| compound | symmetry | functional | minimum Drude plasma frequency over polarization directions [eV] |
|---|---|---|---|
| YPt6P4 | P-6m2 | ML-r²SCAN | 2.71 |
| CdPdYb | P-62m, #189 | ML-r²SCAN | 3.21 |
| ordered Ti2In0.5Al0.5N | P-3m1, #164 | ML-r²SCAN | 2.24 |
| Mg4Nb3P8Ti | R-3m, #166 | ML-r²SCAN | 2.37 |
| W3RhAl4 | P4/mmm | ML-r²SCAN | 3.82 |
| LiRh5Zr | P4/mmm, #123 | ML-r²SCAN | 4.63 |
| AuCu3Pt2Sc4 | P3m1, #156 | ML-r²SCAN | 2.98 |
| Sc8Ge3Se4Te | R-3m | ML-r²SCAN | 3.14 |
| SrCa2RhIn | P4/mmm | ML-r²SCAN | 2.99 |
| La2AgGa3Ge4 | P-4m2 | ML-r²SCAN | 2.12 |
| Ag4Mg3S4 | Immm, #71 | ML-r²SCAN | 0.93 |
| CuSb3Sn2 | P3m1, #156 | ML-r²SCAN | 2.30 |
| IrRh2Te6 | C2/m, #12 | ML-r²SCAN | 1.30 |
| Au8Ge3PdSc4Sr10 | P4/mmm, #123 | ML-r²SCAN | 1.05 |
| PdW2Y | Cmcm, #63 | ML-r²SCAN | 3.05 |
| Mn4AuSiC2 | P-6m2 | ML-r²SCAN | 1.73 |
| Zr2Zn3Cu4Pd | P1 | ML-r²SCAN | 3.02 |
| Y2Cu3Zn8Al6 | R-3m | ML-r²SCAN | 3.80 |
| B24La3Nb4PrV4 | P3m1, #156 | ML-r²SCAN | 2.51 |
| InPrRh | P4122, #91 | ML-r²SCAN | 2.37 |
| CeHf5N7Sc4 | Ama2, #40 | ML-r²SCAN | 1.75 |
| Au3Hf4Na3Pd6 | Pc, #7 | ML-r²SCAN | 2.10 |
| Ba3Ca3Pt3Sr2Zn3 | C2/m, #12 | ML-r²SCAN | 2.01 |
| ScTi2In2 | P4/mbm | ML-r²SCAN | 1.51 |